Calculated results with some random noise added

At the approximate DFT-r2SCAN level, migration of the Ta interstitial in polar orthorhombic hafnium(IV) oxide (Pca2_1) (charge state +2, unpaired electrons: 1) (remark: r2SCAN's barrier changed by +0.33 eV from the smaller supercell to the larger, so it may not be converged in the cell's size) shows a ΔE_m ([0 0 1] direction) of 2.54 eV.
At the approximate DFT-r2SCAN level, migration of the S interstitial in 3C-carborundum (F-43m) (charge state 0) (remark: r2SCAN's barrier changed by +0.32 eV from the smaller supercell to the larger, so it may not be converged in the cell's size) shows a 3D migration barrier of 1.14 eV.